crystal & space group & functional & predicted Eg [eV] \\
\hline
Y₂NF₃ & I-42d & ML-hybrid DFT (HSE06) & 4.30 \\
Cs₄TlInSb₄ & Pnma & ML-hybrid DFT (HSE06) & 1.29 \\
MoS3 & C2 & ML-G0W0 with spin-orbit coupling & 1.84 \\
Sc₄InN₃ & P6₃/mmc & ML-hybrid DFT (HSE06) & 0.00 \\
SnTi₅O₁₂ & Cmmm & ML-hybrid DFT (HSE06) & 3.23 \\
MnAl₃₁O₄₈ & P1 & ML-hybrid DFT (HSE06) & 2.92 \\
Ti₇Mn₂BN₇ & R-3m & ML-hybrid DFT (HSE06) & 0.00 \\
Bi₂In₄O₉ & P2₁/m & ML-G0W0 with spin-orbit coupling & 3.72 \\